ML-r²SCAN predicts that Ni3RhGa4 in P4mm, no. 99 has a volume per atom of 12 Å³/atom.
ML-r²SCAN predicts that Ca3Fe3NiGe6Pt2 in I-4m2, no. 119 has a volume per atom of 18 Å³/atom.
ML-PBEsol gives Sc10In3Te3 in P-62m, no. 189 a volume per atom of 23 Å³/atom.
ML-r²SCAN gives HoNiSi in P-6m2, no. 187 a volume per atom of 18 Å³/atom.